| formula | symmetry | case | functional | remark | result |
|---|---|---|---|---|---|
| Bi2CuCoO6 (bismuth copper cobalt oxide) | C2/c, no. 15 | - | ML-r2SCAN+U | - | hole mass 2.71 m_e |
| CaMnSi4 (calcium manganese silicide) | F-43m, no. 216 | - | ML-r²SCAN | - | predicted band gap 0.00 eV |
| SrAu3Ge (strontium gold germanide) | P4/nmm, no. 129 | - | ML-r²SCAN | - | plasma frequency 4.80 eV |
| Gd2FeInO6 (gadolinium iron indium oxide) | P2_1/c, no. 14 | - | ML-HSE | - | electronic permittivity 4.56 |
| I41/amd Mo2N(001) on F-43m LiAlGe(100) | - | - | ML-r2SCAN+rVV10 with HSE06 band edges | this method failed a lab check | electron barrier 0.37 eV |
| Sr-Au compound Sr3Au2 | Immm, no. 71 | (013) slab | ML-r²SCAN | - | work function 2.61 eV |
| MoHfO4 (molybdenum hafnium oxide) | P2_1, no. 4 | - | ML-r2SCAN+U | - | hole mass 3.6 m_e |
| PdBi2 contact to ML antimonene | - | - | ML-r2SCAN+rVV10 with HSE06 band edges | this method failed a lab check | electron barrier 0.55 eV |
| Hf4CN3 | Pm-3m, no. 221 | (110) slab | ML-r²SCAN | - | surface energy 2.35 J/m2 |
| SbCuCo3Ga | Cm, no. 8 | - | ML-r²SCAN | - | formation energy 0.05 eV/atom |
| non-crystalline Ga29.2Al13.1O46.2N11.5 | - | - | ML-r2SCAN+rVV10 | a learned potential made the glass | density 4.63 g/cm³ |
| cubic HfV2O7 | Pa-3, no. 205 | N substitutional on O | ML-HSE | further charges may be stable | transition level above valence band (+1/0) 1.42 eV |
| 2L-SbI3 | - | - | ML-r2SCAN+rVV10 | this method failed a lab check | work of separation 0.192 J/m² |
| non-crystalline S-As-Ga-Se (33 at.% As, 12 at.% Ga and 11 at.% Se, balance S) | - | - | ML-r2SCAN+D3 | a learned potential made the glass | predicted gap without tail states 1.74 eV |
| β-In0.25Al0.75GaO3/β-AlGaO3 (substrate: β-Al0.5Ga1.5O3(001)) | - | - | an ML model of a dielectric-dependent hybrid with spin–orbit coupling | this method failed a lab check | hole barrier from the first layer into the second 0.11 eV |
| W6Co6B | Fd-3m | - | ML-r²SCAN | - | mean linear thermal expansion at 300 K 6.9 ppm/K |